Estimates, from a fitted model

# ML-estimated static dielectric constant; ML-estimated linear thermal expansion coefficient [ppm/K]; ML-estimated θ_D [K]; ML-estimated atomic volume Ω [Å³/atom]
Cd0.36Co0.64Te = 20, 12.4, 190, 23
Al0.07Ga0.93N = 10, 4.2, 640, 11.5
FeGaB2S6 = 9, 9.6, 330, 18.2
BaSb2Bi2S9 = 57, 14.7, 200, 25
Ce0.68Nd0.32O1.875 = 24, 10.8, 430, 14.0
Li3.12V0.01P0.99O4 = 5.6, 16.8, 670, 9.8
AgTa0.54Nb0.46O3 = 410, 8.4, 360, 12.2
SmCu2.97Ba0.03O6H6Br3 = 7.5, 14.5, 280, 13.1
monoclinic YTeIO3 [P21/c, no. 14] = 10, 15.1, 210, 21
Li2Mo2O7 = 9, 18.7, 350, 12.9
SnMgY2O6 = 15, 8.7, 520, 12.1
TiZr2O6 = 40, 7.9, 590, 11.3
SrBiO5V = 16, 12.7, 300, 15.5
YYbO3 = 19, 7.9, 440, 13.9
ClF = 3.7, 43.4, 170, 20
tetragonal GdOCl0.14I0.86 [P4/nmm, no. 129] = 12, 16.9, 210, 24
Ca3.35Pr0.66Sb2.4As0.6 = 19, 15.2, 260, 30
TiLi2BaO4 = 11, 13.9, 420, 13.1
Ga4Si3 = 26, 11.3, 370, 19.4
LiBrF4 = 5.2, 39.1, 220, 14.2
BeCoI3Br2 = 5.1, 25.4, 130, 33
La2OS1.6As0.4 = 20, 11.9, 280, 23
Hg2V2Te7 = 22, 15.4, 140, 28
MoNaRbO4 = 6.1, 28.8, 270, 17.6